Rough figures, taken from calculations and perturbed at random

formula, space group, case, functional, remark, result
carbon, #227, "diffusion of interstitial F, diamond-cubic, q = -1", approximate r2SCAN, "r2SCAN's barrier changed by -0.70 eV from the smaller supercell to the larger, so it may not be converged in the cell's size; At the highest saddle the closed shell isn't the lowest electronic state", barrier to long-range migration in three dimensions 0.82 eV
gallium mononitride, -, Ge_Ga–Sn_Ga pair, approximate HSE06, -, pair binding energy (positive if bound) for (Ge_Ga–Sn_Ga)[2+] from Ge_Ga[+] + Sn_Ga[+] -0.49 eV
monoclinic gallium sesquioxide, -, In_Ga–H_i pair, approximate HSE06, -, pair binding energy (positive if bound) for Fermi energy at mid-gap -0.32 eV
gallium monoarsenide, -, "vacancy-mediated Mg diffusion on the Ga sublattice, q = -4", approximate r2SCAN, "The guest and the vacancy have formal charges of one sign, so they may repel, and be kept together only by the definition; In r2SCAN a form with the empty site further from the guest, or the host further rearranged, lies up to 0.2 eV below the lowest compact form; The r2SCAN search in 216 sites also met a path whose top is at only about 1.8 eV", barrier to long-range migration in three dimensions 2.13 eV
4H-SiC, P63mc, S on C's site next to a vacancy of C, approximate HSE06, -, Ec − ε(2+/+) 1.82 eV
red copper oxide, #224, "diffusion of interstitial N, cuprite, q = -1", approximate r2SCAN, "At the lowest form the closed shell isn't the lowest electronic state; In HSE06 the form with 2 unpaired electrons is 0.26 eV lower, and its own barrier is 1.32 eV", barrier to long-range migration in three dimensions 0.99 eV
wurtzite ZnO, P63mc, F on O's site next to Li on Zn's site, approximate HSE06, Li_Zn probably holds its hole too weakly here, pair binding energy (positive if bound) for (F_O–Li_Zn)[0] from F_O[+] + Li_Zn[−] 0.48 eV
bixbyite yttrium sesquioxide, -, Al_Y–H_i pair, approximate HSE06, -, pair binding energy (positive if bound) for (Al_Y–H_i)[−] from Al_Y[0] + H_i[−] -0.03 eV
aluminium nitride, -, B_Al–B_Al pair, approximate HSE06, some electrons of B_Al–B_Al(-2) may be the host's own, pair binding energy (positive if bound) for (B_Al–B_Al)[2−] from B_Al[0] + B_Al[0] + 2 e⁻ 0.94 eV
sapphire (aluminum(III) oxide), -, Y_Al–H_i pair, approximate HSE06, -, pair binding energy (positive if bound) for neutral pair from neutral constituents -0.03 eV
BAs, F-43m, "Mg migration by the vacancy mechanism, zinc-blende, on B's site, paired with a vacancy of B, charge -4", approximate r2SCAN, "The guest and the vacancy have formal charges of one sign, so they may repel, and be kept together only by the definition; The r2SCAN search in 216 sites also met a path whose top is at only about 3.3 eV; The program warned of excitonic_instability at the lowest form or on the highest hop, so an electronic state may not be the lowest; At the highest saddle the closed shell isn't the lowest electronic state; In r2SCAN a state with 2 unpaired electrons is lower at the lowest form or the saddle, and no path was calculated in it", barrier to long-range migration in three dimensions 2.91 eV
cubic diindium trioxide, -, Mo_In–N_O pair, approximate HSE06, -, pair binding energy (positive if bound) for (Mo_In–N_O)[+] from Mo_In[2+] + N_O[−] 1.47 eV
yttrium aluminium garnet, #230, "diffusion of interstitial Co, garnet, q = 0, unpaired electrons: 1", approximate r2SCAN, -, barrier to long-range migration in three dimensions 0.18 eV
zirconium(IV) silicate, #141, "diffusion of interstitial Ni, zircon-type, q = 0", approximate HSE06, -, migration barrier along [0 0 1] 0.18 eV
2H-tungsten(IV) selenide, #194, N_Se–O_Se pair, approximate HSE06, -, pair binding energy (positive if bound) for Fermi energy at the conduction band edge 0.65 eV
BN, F-43m, S on N's site next to a vacancy of N, approximate HSE06, S_N–v_N(0) can rearrange into a lower defect; S_N–v_N(-2) can rearrange into a lower defect; S_N–v_N(-2) has rearranged away from the named sites; S_N–v_N can rearrange into a lower defect, ε(0/2−) − Ev 5.07 eV